Surrogate-model predictions

compound & symmetry & case & functional & remark & result \\
\hline
2H-MoS2 & - & complex of a beryllium atom occupying a molybdenum site and the molybdenum vacancy & surrogate HSE06 & shallow levels aren't counted & transition level above valence band (-2/-3) 1.24 eV \\
garnet Al$_{5}$Y$_{3}$O$_{12}$ & - & interstitial vanadium diffusion, net charge 0 & ML-predicted DFT-r2SCAN & - & migration barrier 0.77 eV \\
monoclinic ZrO2 & P21/c & extra H atom between lattice sites next to Cd on the Zr sublattice & ML-estimated HSE06 & shallow levels aren't counted & -1/-3 level below the conduction band minimum 0.68 eV \\
monoclinic hafnia & No. 14 & complex of a vanadium interstitial and a fluorine interstitial & surrogate DFT-HSE06 & - & pair binding energy (positive means attraction) for Fermi level at the host's own trapped hole's level -0.2 eV \\
4H-SiC & - & Mg atom occupying a C site paired with a Cu atom at an interstitial site & estimated HSE06 & shallow levels aren't counted & transition level above valence band (+3/+2) 0.04 eV \\
diamond cubic Si & Fd-3m & Zn on Si's site next to interstitial vanadium (V, which isn't a vacancy) & ML-predicted HSE06 hybrid DFT & - & E$_{b}$ for Zn$_\text{Si}$ (q = -1) + vanadium$_\text{i}$ (q = +1) ⇌ (Zn$_\text{Si}$-vanadium$_\text{i}$) (q = 0) (isolated defects minus complex) 1.96 eV \\
sapphire (Al2O3) & - & complex of carbon in place of one oxygen atom and nickel substituting for aluminum & surrogate HSE06 & shallow levels aren't counted & +2/+1 ionization level above the VBM 2.63 eV \\
monoclinic Ga2O3 & - & complex of Se at an O site and Ti in place of one Ga atom & ML-estimated HSE06 & - & complex binding energy, Se_O(+4) + Ti_Ga(+1) → Se_O–Ti_Ga(+5) -1.13 eV \\
zinc-blende GaAs & F-43m & Cu on Ga's site next to interstitial F & ML-predicted HSE06 & - & energy released by the reaction Cu_Ga(-1) + F_i(-1) → Cu_Ga–F_i(-2) -0.06 eV \\
quartz-type GeO2 & - & vacancy on the Ge sublattice adjacent to S at a site normally held by O & ML-predicted HSE06 & - & binding energy (Fermi level at mid-gap) 4.87 eV \\
2H-AlN & - & vacancy on the Al sublattice and substitutional Ta on the Al site side by side & ML-estimated HSE06 & shallow levels aren't counted & ε(-1/-2) − E_V 5.07 eV \\
HfSiO4 & I41/amd & Ag_i with charge +2, zircon-type & ML-r2SCAN & - & long-range migration barrier 0.29 eV \\
cubic BN & - & complex of Be at an interstitial site and interstitial Fe at nearest-neighbour separation & ML-estimated HSE06 & shallow levels aren't counted & +3/+2 level, VBM-referenced 2.27 eV \\
wurtzite GaN & - & nearest-neighbor pair of a Ga_i interstitial and a Cr atom at an interstitial site & ML-estimated HSE06 & shallow levels aren't counted & ε(+5/+4) referenced to the valence band edge 0.62 eV \\
cubic Y2O3 & Ia-3 & complex of Be substituting for Y and an extra, interstitial O atom & ML-predicted HSE06 & shallow levels aren't counted & transition level above valence band (+2/+1) 0.73 eV \\
bixbyite In2O3 & Ia-3 & substitutional Si on the O sublattice beside a Si atom occupying an In site & ML-HSE06 & shallow levels aren't counted & +5/+3 charge-state transition energy above the VBM 1.55 eV \\